Estimates for ideal, clean interfaces

1. Ti (10-11) (P6₃/mmc) on top of HfMo₂ (110) (Fd-3m): ML-r2SCAN+rVV10 work of separation 4.63 J m⁻²
2. NiSb₂ (010) (Pnnm) on top of ZnS (100) (F-43m): ML-r2SCAN+rVV10 (remark: this method failed a lab check: work of separation) work of separation 0.49 J m⁻²
3. R-3m PdCoO2(0001) on P41212 SiO2(101): ML-r2SCAN+rVV10 (remark: this method failed a lab check: work of separation) work of separation 2.77 J m⁻²
4. Na (110) (Im-3m) on top of VRh₃ (100) (Pm-3m): ML-r2SCAN+rVV10 work of separation 1.53 J m⁻²